Estimates for ideal, clean interfaces

ML-estimated r²SCAN+rVV10 gives the Fe(110)/rutile-type OsO₂(101) interface (remark: this method has passed no lab check, and failed one on pairs that react) a work of separation of 3.88 J/m². ML-estimated r²SCAN+rVV10 gives IrGe(011) on top of InTe(100) a work of separation of 1.22 J/m². ML-estimated r²SCAN+rVV10 gives P21/m TaSe3(001) on Pm-3m ScF3(110) (remark: this method failed a lab check: work of separation) a work of separation of 0.25 J/m². ML-estimated r²SCAN+rVV10 predicts that Fm-3m PtIn2(111) on Fm-3m HfB12(111) has a work of separation of 2.06 J/m². ML-estimated r²SCAN+rVV10 gives Al3Sc(111) on CaO(110) (rock salt structure) (remark: this method failed a lab check: a work of adhesion's change between two substrates) a work of separation of 1.88 J/m². ML-estimated r²SCAN+rVV10 gives RuAl(110) on top of Ti₅Al₂C₃(0001) a work of separation of 5.01 J/m². ML-estimated r²SCAN+rVV10 gives Cu₃Au(111) on top of FePt(101) a work of separation of 3.49 J/m². ML-estimated r²SCAN+rVV10 predicts that Pmmn RuB2(001) on Fm-3m Ni(100) has a work of separation of 3.66 J/m². ML-estimated r²SCAN+rVV10 gives P213 PtAl(100) on I-42d ZnSiAs2(100) (remark: this method failed a lab check: work of separation) a work of separation of 1.46 J/m². ML-estimated r²SCAN+rVV10 gives I4/m Ba2CaWO6(101) on P-3m1 SnSe2(0001) a work of separation of 0.51 J/m². ML-estimated r²SCAN+rVV10 predicts that P63/mmc Zn(0001) on Pn-3m Cu2O(111) (remark: this method failed a lab check: work of separation) has a work of separation of 1.33 J/m². ML-estimated r²SCAN+rVV10 gives the Ce(111)/ilmenite-type MgTiO₃(0001) interface (remark: this method failed a lab check: a work of adhesion's change between two substrates) a work of separation of 1.7 J/m². ML-estimated r²SCAN+rVV10 predicts that NbSi₂(101̄0) on top of Pt₂Ge(101̄0) has a work of separation of 3.91 J/m². ML-estimated r²SCAN+rVV10 gives Ta₃B₂(110) on top of MgCu₂(111) a work of separation of 3.76 J/m². ML-estimated r²SCAN+rVV10 gives Ge(100) on top of In₂Ge₂O₇(110) a work of separation of 1.3 J/m². ML-estimated r²SCAN+rVV10 predicts that Ba₄Ta₂O₉(0001) on top of Mg₂GeO₄(111) has a work of separation of 0.93 J/m². ML-estimated r²SCAN+rVV10 predicts that MoSe₂(0001) on top of K₂PdCl₆(111) has a work of separation of 0.27 J/m². ML-estimated r²SCAN+rVV10 gives Zn(0001) on N-ended Ta2N(0001) (ε-Fe2N structure) (remark: this method has passed no lab check, and failed one on pairs that react) a work of separation of 1.05 J/m². ML-estimated r²SCAN+rVV10 predicts that P-3m1 SrMg2As2(0001) on I41/amd BaCu2O2(100) has a work of separation of 1.32 J/m². ML-estimated r²SCAN+rVV10 gives InOF(101) on top of AlSb(110) a work of separation of 1.52 J/m². ML-estimated r²SCAN+rVV10 gives Nb₃Se₄(112̄0) on top of tetragonal MoO₂(001) a work of separation of 1.09 J/m². ML-estimated r²SCAN+rVV10 predicts that I4/mmm ZrH2(112) on Pca21 ZrO2(100) (remark: this method failed a lab check: work of separation) has a work of separation of 1.56 J/m². ML-estimated r²SCAN+rVV10 predicts that SnO(001) on top of CaSb₂O₆(101̄2) has a work of separation of 0.71 J/m². ML-estimated r²SCAN+rVV10 gives Rb₂Se(110) on top of hexagonal Si₃N₄(101̄0) a work of separation of 1.57 J/m². ML-estimated r²SCAN+rVV10 predicts that LaMg₂(100) on top of InAs(100) (remark: this method failed a lab check: work of separation) has a work of separation of 2.77 J/m². ML-estimated r²SCAN+rVV10 predicts that Nb₃Au(100) on top of TiIr₃(110) has a work of separation of 5.76 J/m². ML-estimated r²SCAN+rVV10 predicts that LiCl(100) on top of Ge₄As₂Te₇(0001) has a work of separation of 0.26 J/m². ML-estimated r²SCAN+rVV10 gives LaOCl(001) on top of AgIn₅Se₈(001) a work of separation of 0.41 J/m². ML-estimated r²SCAN+rVV10 gives NbC(100) on top of LaPb₃(100) a work of separation of 1.43 J/m². ML-estimated r²SCAN+rVV10 gives Tc(101̄1) on top of CuAu₃(111) a work of separation of 3.98 J/m². ML-estimated r²SCAN+rVV10 predicts that TiRu(110) on top of SrAgP(101̄0) (remark: this method failed a lab check: work of separation) has a work of separation of 1.81 J/m². ML-estimated r²SCAN+rVV10 gives Al(100) on top of NiAs(101̄1) a work of separation of 2.48 J/m².